{"formula": "(010)-oriented K3PtSe2Cl surface", "sg": "Amm2, no. 38", "xc": "ML-r2SCAN+rVV10", "E_vac − E_VBM [eV]": 3.30}
{"formula": "CaSbO3", "sg": "R3", "case": "(01-12) surface", "xc": "ML-DFT (r2SCAN)", "E_vac − E_VBM [eV]": 4.94}
{"formula": "(11-20)-oriented Mg8VO9 surface", "sg": "P-31m, no. 162", "xc": "ML-DFT (r2SCAN)", "E_vac − E_VBM [eV]": 2.23}
{"formula": "(31-1)-oriented YCoHfN3 surface", "sg": "Cm, no. 8", "xc": "ML-DFT (r2SCAN)", "E_vac − E_VBM [eV]": 3.29}